These calculated values have been blurred a little, so none is exact.

The work of interfacial separation for Fm-3m CaSe(100) on I-42d CdGeAs2(100), according to approximate r2SCAN+rVV10, is 0.52 J m⁻².
Approximate r2SCAN solute-vacancy binding energy (positive = attractive) for vanadium migration by the vacancy mechanism in W (Im-3m, bcc, on W's site, paired with a vacancy of W): -0.1 eV.
For a system consisting of orthorhombic GeS(100)/monoclinic MgV₂O₆(101̄), the approximate r2SCAN+rVV10 with HSE06 band edges electron barrier from MgV₂O₆ into GeS is about 0.94 eV.
Note that the approximate PBE0 charge-state transition level (−/2−) referenced to the VBM for the vacancy-Ga pair (V_O–Ga_Al) in corundum (Al₂O₃) is about 7.9 eV.
Method: approximate r2SCAN; property: minimum computed energy of the pair at 4.56 Å relative to the pair at its shortest separation (total charge 0); structure: the vacancy-Sn pair (V_Zn–Sn_Zn) in zincite (ZnO); value: about 0.9 eV.
With exchange and correlation described by approximate r2SCAN, the activation barrier for 3D migration (upper bound) for Pdᵢ diffusion in monoclinic HfO₂ (P2₁/c, #14, q=+2) is 3.74 eV.
Turning to Al on Si's site next to P on Si's site in ZrSiO4 (I41/amd), the approximate HSE06 donor ionization energy (+/0) amounts to about 6.48 eV.
